Surrogate-model predictions

compound  space group  system  method  remark  result
2H-WS2  P63/mmc  nearest-neighbor pair of Si in place of one W atom and P substituting for W  ML-predicted HSE06  shallow levels aren't counted  position of the -1/-2 level above the VBM 0.8 eV
monoclinic Ga2O3  -  single N atom replacing O as a nearest neighbour of substitutional Ta on the Ga site  surrogate HSE06  shallow levels aren't counted  thermodynamic +2/+1 level above the valence band 1.03 eV
silicon  -  single O atom replacing Si next to one Be atom in place of a host Si atom  ML-estimated HSE06  shallow levels aren't counted  0/-1 level relative to the VBM 1.02 eV
GaP  -  Te_P–V_P pair, q = +2, zinc-blende  surrogate r2SCAN  -  migration barrier 2.96 eV